Estimated by a model fitted to DFT

crystal & theory & work of separation [J/m²] \\
\hline
CrB-type NiB (110) on a cubic YPt$_{3}$ (100) substrate & ML-predicted r2SCAN+rVV10 & 3.92 \\
Fm-3m NaF(100) on Fm-3m CeO2(111) & ML-predicted r2SCAN+rVV10 & 0.57 \\
bcc Cs (100) on a FeB-type TiB (210) substrate & ML-predicted r2SCAN+rVV10 & 0.91 \\
Pm-3n W(111) on Im-3m V(111) & ML-predicted r2SCAN+rVV10 & 6.93 \\